Approximate values from a learned model (not simulated directly).

Calculations on Zr2Ni4GaGe (Pmma) with ML-DFT (r2SCAN) yield a minimum Drude plasma frequency over polarization directions of 2.0 eV.
Calculations on BaIr$_{2}$SnAs (I4mm, #107) with ML-DFT (r2SCAN) yield a minimum Drude plasma frequency over polarization directions of 2.9 eV.
With ML-DFT (r2SCAN), we obtain for Pd$_{4}$AuOs (C2/m, #12) a DOS at E$_{F}$ of 0.9 per eV per atom.
Calculations on Cs$_{3}$P$_{11}$ (Pbcn, #60) with ML-r2SCAN shifted to the HSE06 gap yield a η$_{max}$ of an ideal 0.5 μm thick solar cell (direct transitions only) of 6 %.
With ML-DFT-PBEsol, we obtain for Zr3V4Co2 (P-1) a DOS(E$_{F}$) of 1.1 per eV per atom.
Calculations on Ti$_{2}$CrRh$_{5}$ (Pbam, #55) with ML-DFT (r2SCAN) yield a R(450 nm) of 62 %.
Calculations on La$_{6}$Pt$_{5}$Ag (P2$_{1}$/c, #14) with ML-DFT (r2SCAN) yield a R(633 nm) of 59 %.
With ML-DFT (r2SCAN), we obtain for Ga4FeAg8RhAu2 (R-3m) an average volume per atom of 17 Å³/atom.